Predictions of a model fitted to DFT for real and hypothetical materials (not calculations).

Q: What does ML-r2SCAN+rVV10 give for rhombohedral MoS2(0001) on top of cubic NaCl(110) (remark: this method failed a lab check)?
A: The work per unit area to separate the interface into two free surfaces is 0.2 J/m².

Q: What does ML-r2SCAN+rVV10 give for hexagonal LaGa2(0001) on top of InSe(0001) [P63/mmc] (remark: this method failed a lab check)?
A: The work per unit area to separate the interface into two free surfaces is 2.0 J/m².

Task: estimate the ML-r2SCAN+rVV10 result for cubic AlP(110) on top of rhombohedral CsICl2(11-20) (remark: this method failed a lab check).
Answer: work per unit area to separate the interface into two free surfaces 0.7 J/m²

Task: estimate the ML-r2SCAN+rVV10 result for tetragonal Hf3Te2(001) on top of cubic BaZrO3(100) (remark: this method failed a lab check).
Answer: work per unit area to separate the interface into two free surfaces 0.5 J/m²

Q: What does ML-r2SCAN+rVV10 give for C2/m TaAs2(10-1) on I41/amd YSi2(103) (remark: this method failed a lab check)?
A: The work per unit area to separate the interface into two free surfaces is 1.2 J/m².

Q: What does ML-r2SCAN+rVV10 give for tetragonal Cs2HgO2(101) on top of 2H-AgAlO2(10-10) (remark: this method failed a lab check)?
A: The work per unit area to separate the interface into two free surfaces is 0.3 J/m².

Q: What does ML-r2SCAN+rVV10 give for trigonal Co2AlSi2(0001) on top of triclinic CaGe2O5(010) (remark: this method failed a lab check)?
A: The work per unit area to separate the interface into two free surfaces is 1.2 J/m².

Task: estimate the ML-r2SCAN+rVV10 result for tetragonal MoO2(101) on top of orthorhombic BaMgF4(010) (remark: this method failed a lab check).
Answer: work per unit area to separate the interface into two free surfaces 0.8 J/m²

Q: What does ML-r2SCAN+rVV10 give for cubic NaF(100) on top of monoclinic Ni3Sn4(001) (remark: this method failed a lab check)?
A: The work per unit area to separate the interface into two free surfaces is 0.4 J/m².

Task: estimate the ML-r2SCAN+rVV10 result for tetragonal NbP(103) on top of orthorhombic Pd3S(110) (remark: this method failed a lab check).
Answer: work per unit area to separate the interface into two free surfaces 2.8 J/m²

Task: estimate the ML-r2SCAN+rVV10 result for R-3 CaPtF6(01-12) on Fm-3m Cu(110), fit 3 (remark: this method failed a lab check).
Answer: work per unit area to separate the interface into two free surfaces 1.1 J/m²

Q: What does ML-r2SCAN+rVV10 give for orthorhombic Ca2SnO4(101) on top of tetragonal Ag2BaSnS4(001) (remark: this method failed a lab check)?
A: The work per unit area to separate the interface into two free surfaces is 0.8 J/m².

Q: What does ML-r2SCAN+rVV10 give for TiO2(101) [I41/amd] on top of zinc-blende ScP(110) (remark: this method failed a lab check)?
A: The work per unit area to separate the interface into two free surfaces is 1.2 J/m².

Task: estimate the ML-r2SCAN+rVV10 result for cubic PdCu3(100) on top of cubic CdSe(110) (remark: this method failed a lab check).
Answer: work per unit area to separate the interface into two free surfaces 1.5 J/m²

Q: What does ML-r2SCAN+rVV10 give for cubic CdTe(110) on top of tetragonal Ca4Sb2O(001), fit 2 (remark: this method failed a lab check)?
A: The work per unit area to separate the interface into two free surfaces is 0.5 J/m².

Task: estimate the ML-r2SCAN+rVV10 result for hexagonal LaCu2(0001) on top of cubic BP(110) (remark: this method failed a lab check).
Answer: work per unit area to separate the interface into two free surfaces 2.4 J/m²

Q: What does ML-r2SCAN+rVV10 give for fluorite-type HgF2(100) on top of orthorhombic Rb2S5(001) (remark: this method failed a lab check)?
A: The work per unit area to separate the interface into two free surfaces is 1.0 J/m².

Q: What does ML-r2SCAN+rVV10 give for cubic SrSe(100) on top of fcc Cu(100) (remark: this method failed a lab check)?
A: The work per unit area to separate the interface into two free surfaces is 1.1 J/m².

Q: What does ML-r2SCAN+rVV10 give for zinc-blende ZnTe(110) on top of rhombohedral RbLaO2(0001) (remark: this method failed a lab check)?
A: The work per unit area to separate the interface into two free surfaces is 0.2 J/m².

Q: What does ML-r2SCAN+rVV10 give for orthorhombic Sr3P4(010) on top of cubic BaSnO3(100) (remark: this method failed a lab check)?
A: The work per unit area to separate the interface into two free surfaces is 1.6 J/m².

Q: What does ML-r2SCAN+rVV10 give for bcc Cr(110) on top of monoclinic BiVO4(010) (remark: this method failed a lab check)?
A: The work per unit area to separate the interface into two free surfaces is 2.5 J/m².

Q: What does ML-r2SCAN+rVV10 give for tetragonal Pr2O2Te(103) on top of hexagonal AuSn(0001) (remark: this method failed a lab check)?
A: The work per unit area to separate the interface into two free surfaces is 1.1 J/m².

Task: estimate the ML-r2SCAN+rVV10 result for cubic NbC(100) on top of rhombohedral RbPrSe2(0001) (remark: this method failed a lab check).
Answer: work per unit area to separate the interface into two free surfaces 0.2 J/m²

Task: estimate the ML-r2SCAN+rVV10 result for β-Mo2N(001) on top of hexagonal ZrNi3(10-10) (remark: this method failed a lab check).
Answer: work per unit area to separate the interface into two free surfaces 3.9 J/m²